amorphous Ca33Sb45Se22
functional: ML-r2SCAN+rVV10
remark: a learned potential made the glass
density (d): 4.74 g/cc

(SiO$_{2}$)$_{0.675}$(Y$_{2}$O$_{3}$)$_{0.137}$(P$_{2}$O$_{5}$)$_{0.112}$(BaO)$_{0.075}$ glass
functional: ML-r2SCAN+rVV10
remark: a learned potential made the glass
density (d): 3.20 g/cc

amorphous Ge13Te75Se12
functional: ML-r2SCAN+rVV10
remark: a learned potential made the glass
density (d): 5.39 g/cc

amorphous Si67Ti33 oxynitride with 30% N
functional: ML-r2SCAN+rVV10
remark: a learned potential made the glass
density (d): 2.98 g/cc

(SiO$_{2}$)$_{0.626}$(MgO)$_{0.275}$(B$_{2}$O$_{3}$)$_{0.099}$ glass
functional: ML-r2SCAN+rVV10
remark: a learned potential made the glass
density (d): 2.39 g/cc

Fe$_{79}$Ta$_{11}$Si$_{5}$B$_{5}$ glass
functional: ML-DFT (r2SCAN)
remark: a learned potential made the glass
density (d): 8.94 g/cc

Ag$_{35}$In$_{29}$Te$_{16}$S$_{20}$ glass
functional: ML-r2SCAN+rVV10
remark: a learned potential made the glass
density (d): 6.80 g/cc

amorphous Zr41Mo59
functional: ML-DFT (r2SCAN)
remark: a learned potential made the glass
density (d): 8.28 g/cc